Surrogate-model predictions

ML-HSE06 gives the nearest-neighbour configuration of Sn substituting for Al and Y on the Al sublattice in α-Al2O3 (space group R-3c) an energy released by the reaction Sn_Al(-1) + Y_Al(0) → Sn_Al–Y_Al(-1) of 0.31 eV. ML-predicted HSE06 predicts that Ge on the Si sublattice as a nearest neighbour of one Sn atom in place of a host Si atom in 4H-SiC has a binding energy (positive if they attract) (Ge_Si(0) + Sn_Si(0) → Ge_Si–Sn_Si(0)) of -0.08 eV. ML-predicted HSE06 predicts that an extra Cu atom between lattice sites next to an empty O lattice site in baddeleyite-type HfO2 has an energy released by the reaction v_O(0) + Cu_i(0) → v_O–Cu_i(0) of 1.71 eV.